Approximate values from a learned model:

- AcGdHf2O7 (space group Imma), neutral Ac vacancy, Ac-rich: ML-r2SCAN meta-GGA net moment change 1.66 μ_B
- barium cobalt phosphide (BaCoP) (space group Pnma, No. 62), neutral cobalt vacancy defect, Co-rich limit: ML-r2SCAN meta-GGA net moment change 1.53 μ_B
- strontium arsenide (SrAs) (space group Pbca, No. 61), neutral strontium vacancy defect, Sr-rich limit: ML-r2SCAN meta-GGA net moment change 0.00 μ_B
- BaBiO(InO3) (space group Pnma), neutral O vacancy, O-rich: ML-r2SCAN meta-GGA net moment change 0.00 μ_B
- Au3Ge4 (space group C2/m), neutral Ge vacancy, Ge-rich: ML-r2SCAN meta-GGA net moment change 0.00 μ_B
- Ga3Lu4AsO13 (space group I41/amd, No. 141), neutral lutetium vacancy defect, Lu-rich limit: ML-r2SCAN meta-GGA net moment change 1.26 μ_B
- scandium titanium oxide (Sc5TiO10) (space group Pc, No. 7), neutral titanium vacancy defect, Ti-rich limit: ML-r2SCAN meta-GGA net moment change -1.28 μ_B
- lanthanum antimonide (La5Sb3) (space group P312, No. 149), neutral lanthanum vacancy defect, La-rich limit: ML-r2SCAN+rVV10 net moment change -1.70 μ_B